Predictions of a model fitted to DFT for possibly hypothetical materials:

ML-r2SCAN run on trigonal Al11Ba6Sn2Ti6 [P-3m1] finished: reflectance dip wavelength = 492 nm
ML-r2SCAN run on orthorhombic Co2GaLa2 [Immm] finished: V/N = 20.8 Å³ per atom
ML-r2SCAN shifted to the HSE06 gap run on orthorhombic AgO2Sm [C222] finished: refractive index nc at 589 nm = 2.13
ML-r2SCAN run on Sc5Ge3 [P63/mcm] finished: arithmetic mean of the phonon frequencies = 183 cm⁻¹
ML-r2SCAN+U shifted to the HSE06 gap run on triclinic CoO6Si2Zn [P-1] finished: static refractive index n(0) = 1.73
ML-r2SCAN+rVV10 run on Pm-3m HoHg(100) on Cmcm ZrSi2(010) finished: minimum distance across the interface d_min = 2.78 Å
ML-r2SCAN+rVV10 run on orthorhombic Cl20Cs3K8RbTl8 [Immm] finished: DOS effective mass md* of the conduction band = 1.35 m_e
ML-r2SCAN run on GeSn12O10S3 [R3] finished: crystal density = 5.17 g/cm^3
ML-r2SCAN run on PdIrAu [P3m1] finished: interband contribution to ε2 at 3 eV = 12.0
ML-r2SCAN run on AlNi2Zn [I4/mmm] finished: hyperbolic window width = 0.000 eV
ML-r2SCAN with HSE06 band edges run on MoNi4/4H-SiC(0001) stack (remark: this method failed a lab check) finished: hole barrier height = 1.59 eV
ML-r2SCAN run on trigonal Ga9Pt4TiV8Y4 [P3m1] finished: average elastic wave velocity vm = 3.14 km/s